Machine-learning estimates, not calculations

| compound | symmetry | system | method | remark | transition level above valence band (+3/+2) [eV] |
|---|---|---|---|---|---|
| α-aluminium oxide | R-3c | phosphorus–lanthanum complex (P_Al–La_Al) | estimated HSE06 | shallow levels aren't counted | 0.14 |